Learned estimates of DFT results for possibly hypothetical materials (not first-principles results):

According to ML-r²SCAN, the (01-12) ZnHfAsN surface in R-3m has a work function Φ of 4.30 eV. According to ML-r2SCAN+U, vanadium lithium oxide (V4Li2O7) in C2/m has an estimated band gap of 0.88 eV. According to ML-r2SCAN with HSE06's shift, amorphous As51Ge14Sb11Te24 (remark: a learned potential made the glass; this method failed a lab check) has an estimated E_Tauc of 0.55 eV. According to ML-r2SCAN+rVV10 with HSE06 band edges, the cubic FeNi3(111)/trigonal SrGeTeO6(0001) contact (remark: this method failed a lab check) has a barrier height ΦBn of 3.32 eV. According to ML-r²SCAN, the Ti-Ru-Al compound TiRu4Al3 in I4/mmm has an elastic shear modulus of 114 GPa. At the ML-r2SCAN+rVV10 level, the ZrSiTe–1L TiS3 interface shows a Wad (unrelaxed) of 0.30 J/m2. At the ML-r2SCAN+rVV10 level, Co2Mg3Sb4 in P-1 shows an E_f of -0.17 eV/atom. At the ML-r2SCAN+rVV10 with HSE06 band edges level, an In-on-Te antisite (In_Te) in In4MgP4Te in P1 (remark: further charges may be stable) shows a charge-state transition level (1+/0) referenced to the VBM of 0.85 eV. At the ML-r²SCAN level, barium zinc germanide (Ba2Zn5Ge) in Cmcm shows an estimated band gap of 0.00 eV. According to ML-r²SCAN, Ni4Ga3MnMg7Ca in R-3m has a ħω_p of 3.65 eV. At the ML-HSE06 level, a Na-site vacancy (V_Na) in Na8As2S in C2/m (remark: further charges may be stable) shows a charge-state transition level (1+/0) referenced to the VBM of 0.12 eV. At the ML-r2SCAN+rVV10 with HSE06 band edges level, the AuIn2(111)–1L WSi2N4 interface (remark: this method failed a lab check) shows a barrier height ΦBn of 0.87 eV. According to ML-r²SCAN, the strontium–niobium anti-site defect pair in strontium niobium oxide (SrNb4O11) in P6322 (charge: 0) has a defect formation energy E_form of a closely spaced antisite pair of 3.75 eV. According to ML-r²SCAN, a-HfO2 with a largely disordered Cd3Al metal gate (remark: a learned potential made the glass; this method failed a lab check) has an effective work function (EWF) of 3.66 eV. According to ML-r²SCAN, NbB/GaP(110) has an areal energy density of the interface of 1.31 J/m2. At the ML-r2SCAN with HSE06's shift level, amorphous Ni58Mg40Pb2 oxide (remark: a learned potential made the glass; this method failed a lab check) shows an estimated E_Tauc of 3.84 eV. According to ML-r²SCAN, silver aluminum fluoride (Ag2AlF5) in F222 has a clamped-ion dielectric permittivity ε(∞) of 2.58. At the ML-r²SCAN level, tungsten rhenium silicide (W7ReSi4) in P4mm shows an estimated band gap of 0.00 eV. At the ML-r2SCAN+rVV10 level, Si3Ni10Pt2O20 in Pnma shows an elastic shear modulus of 88 GPa. According to ML-r2SCAN, quasi-harmonic to first order, copper magnesium cobalt oxide (CuMgCoO4) in Imma has an αV/3 at 300 K (r2SCAN) of 6.1 ppm/°C. According to ML-r²SCAN, Pd3La2Ge4Si in P-4m2 has a K0 of 109 GPa. According to ML-r2SCAN+rVV10, LiSiF5 in C2/c has an effective mass of electrons of 0.67 m_0. According to ML-r2SCAN+rVV10 with HSE06 band edges, monolayer WS2 on Cd(0001) (remark: this method failed a lab check) has a barrier height ΦBn of 0.32 eV. At the ML-r²SCAN level, sodium copper arsenide (NaCu2As2) in P-3m1 shows a K0 of 57 GPa. At the ML-r²SCAN level, the Ca-Mg-Ag compound CaMg3Ag2 in P63/mmc shows a ħω_p of 5.63 eV. At the ML-r2SCAN+rVV10 level, trigonal MgO2H2(0001) grown on cubic InSb(100) (remark: this method failed a lab check) shows an interface separation energy of 0.25 J/m2. According to ML-r2SCAN+rVV10 with HSE06 band edges, the V(110)–1L GeS interface (remark: this method failed a lab check) has a barrier height ΦBn of 1.19 eV. At the ML-HSE06 + SOC level, the In0.3125Ga0.6875As0.375Sb0.625/GaSb heterojunction, coherently strained to (001)-oriented InP (remark: this method failed a lab check) shows an Ec(GaSb) - Ec(In0.3125Ga0.6875As0.375Sb0.625) of 0.47 eV. According to ML-r2SCAN+rVV10, Ba3Se2S in Immm (remark: without LO-TO splitting) has a highest optical phonon frequency at Γ of 177 cm-1. According to ML-r²SCAN, the Sc-Ir compound Sc5Ir2 in C2/c has an E_f of -0.76 eV/atom. At the ML-r²SCAN level, In5Zr3Ti in P-62m shows an E_f of -0.33 eV/atom. According to ML-r²SCAN, tantalum tin arsenide (TaSnAs) in P4/nmm has a room-temperature resistivity of 62 μΩ cm.